We study SmZn₃, whose ML-estimated melting point T_m is 930 kelvin.
Among its properties, Sc₀.₀₈Gd₂.₉₂Ga₅O₁₂ has an ML-estimated melting point of 2002 K.
At room temperature the ML-estimated melting point of NiAg₂O₃ is approximately 1078 kelvin.
The room-temperature ML-estimated melting temperature T_m in HgPb is 479 K.